Estimates, from a fitted model

# ML-estimated formation enthalpy [eV/atom]; ML-estimated volume per atom V₀ [Å³]; ML-estimated thermal expansion coefficient [10⁻⁶/K]
MgIr$_3$I$_3$Cl$_8$ | -0.79 26.2 21.5
B$_2$Ge$_7$ | 0.06 17.55 9.8
Nb2ZnC | -0.46 14.35 7.8
TbZr$_2$ | -0.06 26.0 7.6
K$_2$WCl$_6$ (potassium hexachlorotungstate(IV)) | -1.63 26.5 30.9
Nd$_{0.6}$La$_{0.4}$Br$_{1.9}$ (Fm$\bar{3}$m) | -2.04 32.9 23.7
Nd3Fe5Te12 | -0.73 26.1 16.7
BiS0.53Se0.47I | -0.38 30.9 21.8
ScAg$_3$F$_6$ | -2.36 14.43 19.3
K$_8$N$_2$Se | -0.35 33.4 35.5
BaCaLa$_2$Se$_5$ | -2.26 28.7 14.2
Ba2C3 | -0.16 23.8 13.3
Mg2Ga25 | -0.07 18.70 20.2
Rh$_4$S | -0.11 14.06 9.6
Eu$_2$S$_3$ | -2.18 22.3 13.8
Mn$_2$Re | -0.03 12.59 13.8
Nb3.49Ge0.51 (Pm-3n) | -0.16 17.65 7.4
GdRh$_3$ | -0.51 16.71 10.1
LaCoP$_2$ | -1.13 18.57 11.5
TaI5 | -0.47 38.6 31.1
InCrS$_3$ | -0.82 19.48 10.1
Zn$_3$Bi$_2$ | -0.02 25.7 16.5
Ru$_{0.96}$Os$_{0.04}$S$_{1.95}$ | -0.70 14.59 7.0
CaH4N2 | -0.58 10.37 16.2
La$_{1.5}$Y$_{0.5}$O$_3$ | -3.78 17.22 9.6
K$_2$PdBr$_2$Cl$_2$ | -1.52 31.3 43.7
Nd$_2$Sn$_2$S$_7$ | -1.40 22.1 12.3
LiH$_{10}$N$_{15}$ | 0.11 9.82 38.1
SbBrO | -1.13 22.5 23.5
CoAu | 0.10 14.13 15.6
Rb$_2$Te$_5$ | -0.56 39.3 29.8
BiSCd | -0.37 27.0 13.3